Surrogate-model predictions for real and hypothetical materials.

ZnSe/Ga₀.₁₂₅Al₀.₈₇₅As interface on a (110) GaAs₀.₅₅P₀.₄₅ substrate by ML-HSE06+SOC (remark: this method failed a lab check) => Ec(Al₀.₈₇₅Ga₀.₁₂₅As) - Ec(ZnSe) 0.0 eV
amorphous Al44B27Si22Sr7 oxide by ML-DFT (r2SCAN) (remark: a learned potential made the glass) => εs 6.0
LaPdAl [P-62m], Pd–Al exchange defect, charge: 0 by ML-DFT (r2SCAN) => formation energy of a close antisite pair 0.9 eV
Ca₄Ga₃Co₉Sn₄GeRh₃(106) surface [P4mm] by ML-DFT (r2SCAN) => work function 4.0 eV
Ce(AsO4)Cl [Pbcn], As vacancy by ML-hybrid DFT (HSE06) (remark: further charges may be stable) => (1+/0) level relative to the valence band maximum 1.5 eV
YPd₂Al(211) surface [Fm-3m] by ML-DFT (r2SCAN) => surface energy σ 1.2 J/m²
Ca8Ir2In [C2/m] by ML-DFT (r2SCAN) => predicted energy gap 0.0 eV
Y₂InP [Cmcm] by ML-DFT (r2SCAN) => predicted energy gap 0.0 eV
film of cubic C (100) on tetragonal Hf₂Si (001) by ML-r2SCAN+rVV10 (remark: this method failed a lab check) => ideal work of separation 5.8 J/m²
bilayer TaIrS4 by ML-r2SCAN+rVV10 (remark: this method failed a lab check) => W_sep 0.34 J/m²
Sc₂S₃(001) surface [Pbcn], from the bulk band edges by ML-hybrid DFT (HSE06) => E_vac − E_VBM 6.6 eV
Mg₃Te₂H₂ [Pmn2₁] by ML-r2SCAN+rVV10 => modulus of elasticity in shear 15 GPa
Ba4SrCo2Bi12Au2O32 [I4/mmm] by ML-DFT (r2SCAN) (remark: without LO-TO splitting) => highest optical phonon frequency at Γ 662 1/cm
Pb₀.₅Ca₀.₅ZrO₃/AgSbO₃ interface on a (001) KTaO₃ substrate by an ML model of a dielectric-dependent hybrid+SOC (remark: this method failed a lab check) => Ev(Ca₀.₅Pb₀.₅ZrO₃) - Ev(AgSbO₃) 0.4 eV
Ta2AlCu10Si2Ag3 [Cmmm] by ML-DFT (r2SCAN) => formation energy per atom 0.0 eV atom⁻¹
BaCd₂MnS₄ [I-42m] by ML-DFT (r2SCAN) => isotropic average of the lattice thermal conductivity tensor at 300 K without isotopic disorder (phonon Boltzmann equation, r2SCAN meta-GGA) 2.0 W/m·K